Machine-learning estimates for known or invented materials.

Formula; Symmetry; Theory; Estimated lowest direct bandgap [eV]
YAsS4; P4/n; ML-HSE06+D3; 2.3
CsMgInS3; Cmcm; ML-HSE06; 3.2
Ba3Ca3MgCu2Sb3As3; Cm; ML-r2SCAN+rVV10; 0.7
SnCu2O4; P-3; ML-r2SCAN+U; 1.4